compound, space group, method, result
LiHo3AmSe2S3, P2, "ML-r2SCAN, quasi-harmonic to first order", r2SCAN-calculated average linear thermal expansivity at T = 300 K 12.8 ×10⁻⁶ K⁻¹
Hf15Th2CrN16, Pm, ML-r²SCAN, average linear thermal expansivity at T = 300 K 6.6 ×10⁻⁶ K⁻¹
KAuS, Cmcm, ML-r2SCAN+rVV10, average linear thermal expansivity at T = 300 K 22.2 ×10⁻⁶ K⁻¹
AlTi3N2 MAX phase, -, "ML-r2SCAN, quasi-harmonic to first order", r2SCAN-calculated average linear thermal expansivity at T = 300 K 7.5 ×10⁻⁶ K⁻¹